Values estimated by a neural network (not first-principles results)

ML-r²SCAN gives the (0001) face of trigonal CoCuNi2Ru2 (P-3m1) a work function of 4.80 eV.
ML-r²SCAN predicts that the (01-18) face of rhombohedral La4NiRuTe2 (R-3m) has a work function of 3.09 eV.
ML-r²SCAN gives the (401) face of monoclinic Ta4W3 (Cm) a work function of 4.77 eV.
ML-r²SCAN gives the (101) face of tetragonal Cr5In4 (I4/mmm) a work function of 4.14 eV.
ML-r²SCAN gives the (101) face of orthorhombic GaMgPtRu (Pmmm) a work function of 4.30 eV.
ML-PBEsol predicts that the (211) face of tetragonal BiGa2Nb (P4/mmm) has a work function of 4.21 eV.
ML-r²SCAN predicts that the (201) face of monoclinic CRu3 (C2/m) has a work function of 4.80 eV.
ML-r²SCAN+rVV10 gives the (103) surface of Hf2Zn (I4/mmm) a work function of 4.43 eV.